All values below are estimates from a machine-learned model of what the named method would give, not calculations or measurements. Some random noise has been added.

For a system consisting of H at an interstitial site added to a complex of one vacancy and four P on adjoining lattice sites in germanium, the surrogate HSE06 incremental binding energy (separate cluster and interstitial minus the combined complex, all neutral) is about 1.7 eV.
In the surrogate r2SCAN description of Ge substituting for Si placed at the WB-on-Si(110) interface (remark: an idealized interface), the bulk-to-interface segregation energy is about 0.46 eV.
If surrogate r2SCAN is used for the TiAl(101)/CaF2(111) (fluorite structure) interface with 1.2e15 atoms/cm² of Mn (remark: not checked against measurements), the resulting work of adhesion (energy per area to part the interface into relaxed surfaces, leaving the impurity where the energy is lower) is 0.8 J/m².
In surrogate r2SCAN, the interface segregation energy (lowest-energy interface site minus semiconductor bulk site) associated with one Ga atom in place of a host Ge atom placed at the Pt2Ga3 (relaxed from COD 7221119)-on-Ge(001) interface (remark: an idealized interface) is about -0.5 eV.
As for the product of an extra Zn atom between lattice sites falling into a vacancy left by a missing Hf atom in Hf0.5Zr0.5O2 in hafnia's polar orthorhombic form, with Hf and Zr in alternate (001) planes (remark: all defects neutral), the pair binding energy with surrogate HSE06 comes out at about 8.8 eV.
In this work, the binding energy (drop in energy from two distant neutral defects to one neutral pair) for the nearest-neighbour pair of a single O atom replacing S and the Be_Zn substitutional defect in ZnS at the surrogate HSE06 level is about 0.6 eV.
Note on W(110) deposited over O at 0.89 monolayer coverage on SrO-ended SrTiO3(001) (cubic perovskite structure) (remark: not checked against measurements): relaxed separation energy per unit area with surrogate r2SCAN is about 0.7 J/m².
